These calculated values have been blurred a little, so none is exact

monoclinic HfO2, Lu substituting for Hf next to Ti substituting for Hf by approximate HSE06 => distance of the 0/-1 level below the conduction band 5.11 eV